Rough figures, taken from calculations and perturbed at random

approximate DFT-HSE06 run on silicon, pair made of an indium substitutional and an indium substitutional (In_Si–In_Si) finished: transition level below conduction band (0/-1) = 0.41 eV
approximate DFT-HSE06 run on gallium nitride, pair made of an oxygen substitutional on nitrogen and a lithium substitutional on gallium (O_N–Li_Ga) finished: transition level below conduction band (0/-1) = 2.59 eV